Wherever a method is named below, the value is a machine-learned estimate of what it would give, not a calculation or measurement. Some random noise has been added.

ML-predicted HSE06 puts the neutral-pair binding energy for substitutional Cl and an extra Fe atom between lattice sites on neighbouring sites in Si at 2.57 eV.
With exchange and correlation described by ML-predicted HSE06, the capture energy (drop in energy on adding one neutral interstitial to the neutral cluster) for interstitial F attached to a dopant-vacancy complex of composition AsV in Si is 2.6 eV.
Based on ML-predicted HSE06, the interstitial trapping energy for Mo at an interstitial site trapped by a vacancy decorated with four Ga on adjacent substitutional sites in Ge (Fd-3m) (remark: all defects neutral) is estimated at 2.3 eV.
At the ML-predicted HSE06 level, the neutral-pair binding energy for a pair of adjacent defects in germanium comprising Co at a site normally held by Ge and a single Nb atom replacing Ge is 2.21 eV.
ML-predicted HSE06 predicts the incremental binding energy (separate cluster and interstitial minus the combined complex, all neutral) for Si containing Ti at an interstitial site attached to a single AlV defect to be 2.1 eV.
Note that the ML-predicted HSE06 pair dissociation energy (energy needed to split the neutral pair into isolated neutral defects) for N occupying one Ge site adjacent to interstitial Mo in germanium is about 2.7 eV.
Note that the ML-predicted HSE06 binding energy of the added interstitial for interstitial Cr attached to a dopant-vacancy complex of composition C2V in Ge (remark: all defects neutral) is 4.82 eV.
For the pair stabilization energy (energy saved by combining two neutral defects into a neutral complex) for interstitial Nb as a nearest neighbour of O at an interstitial site in SiGe (F-43m), the ML-predicted HSE06 value is 0.87 eV.
Density functional theory with ML-predicted HSE06 puts the sequential binding energy (energy with which the preformed neutral cluster holds one further neutral interstitial) for the defect in germanium made by adding an extra Li atom between lattice sites to a monovacancy with two In substituted in its first shell at 1.10 eV.
Checked the ML-predicted HSE06 binding energy (drop in energy from two distant neutral defects to one neutral pair) for interstitial H with Ba occupying one Si site as its nearest neighbour in SiGe and got 2.2 eV.
According to ML-predicted HSE06, the trapping energy (energy released when the neutral cluster binds one more neutral interstitial) for an extra Cu atom between lattice sites attached to a vacancy decorated with four Be on adjacent substitutional sites in Si equals 2.2 eV.
For Ga at a site normally held by Si immediately neighbouring one Fe atom in place of a host Si atom in SiGe, ordered as zinc blende (the real alloy is random), we find the ML-predicted HSE06 pair binding strength (energy by which the neutral pair lies below its separate neutral constituents) to be 0.5 eV.
